# ML estimates for materials that may not exist

Calculations on GaP (110) with a Cu$_{3}$Se$_{2}$ overlayer with ML-r²SCAN yield an interface energy of 0.52 J/m². With ML-r2SCAN+rVV10, we obtain for non-crystalline In$_{8}$P$_{3}$Te$_{89}$ (remark: a learned potential made the glass) a formation energy of 0.05 eV/atom. Calculations on Ca$_{2}$La$_{3}$FeCoPt$_{2}$ (P3m1, #156) with ML-PBEsol + SOC yield a resistivity at 300 K of 101 μΩ cm. With ML-HSE06+D3, we obtain for Sc$_{5}$Bi$_{3}$ (P6$_{3}$/mcm, #193) a predicted band gap of 0.00 eV. Calculations on the (0 1 1) surface of zinc aluminate (Imma, #74) (from the bulk band edges) with ML-r²SCAN yield an ionization potential of 5.21 eV. With ML-r²SCAN, we obtain for TbRhO$_{3}$ (Pnma, #62) a static permittivity of 17.3. Calculations on the (0 0 1) surface of HfTaMn$_{9}$V (C2/m, #12) with ML-r²SCAN yield a surface energy of 2.17 J/m². Calculations on the (10$\bar{1}$0) surface of Ti$_{2}$TlC MAX phase with ML-r²SCAN yield an adsorption energy of H by r2SCAN of -0.68 eV. Calculations on a fluorine atom occupying an oxygen lattice site in C$_{18}$H$_{32}$CdN$_{6}$O$_{8}$ (C2, #5) with ML-HSE06 (remark: further charges may be stable) yield a transition level above valence band (0/-1) of 4.93 eV. Calculations on the (0001) surface of BiAl3Se3 (R-3m) with ML-r2SCAN+rVV10 yield an ionization potential of 5.18 eV. With ML-r2SCAN with hybrid band edges, we obtain for amorphous Pr0.9Hf0.1O1.55 on Ge (remark: a learned potential made the glass; this method failed a lab check; 4f levels left out) an electron barrier of 2.61 eV. Calculations on Ti$_{4}$Cr$_{7}$GeO$_{21}$ (P4$_{2}$nm, #102) with ML-r2SCAN+U (remark: without LO-TO splitting) yield a top optical phonon of 783 cm⁻¹.